Estimates for ideal, clean interfaces

crystal & theory & ideal work of separation [J/m^2] \\
\hline
P63/mmc Re(10-11) on Ibam Ti6Ge5(110) & ML-predicted r²SCAN+rVV10 & 4.98 \\
C2/m Ga2O3(100) on C2/m SrBi2O4(100) & ML-predicted r²SCAN+rVV10 & 0.38 \\